formula; symmetry; system; method; result
titanium molybdenum germanide (Ti₄MoGe₃); I4/mcm; -; ML-r2SCAN; magnon bandwidth W 213 meV
potassium mercury manganese chloride (K₂HgMnCl₆); P1̄; -; ML-r2SCAN+U+rVV10; energy of the next same-spin conduction band above the lowest conduction band 1.22 eV
NiH2P2O6·6H2O; P21/c; (100) surface; ML-r2SCAN; predicted E_gap at the surface 4.56 eV
Ca-Y-V-Ni compound CaY₄VNi₄; R3m; -; ML-r2SCAN; electronic density of states N(EF) with SO coupling 0.79 per eV per atom